Q: What does ML-r2SCANh give for Y3Sb5O12 (space group Cm, no. 8) (remark: without LO-TO splitting)?
A: The top zone-centre optical mode is 732 cm-1.

Q: What does ML-r2SCAN give for Ti2Ta2O9 (space group Pmmn, no. 59) (remark: without LO-TO splitting)?
A: The top zone-centre optical mode is 943 cm-1.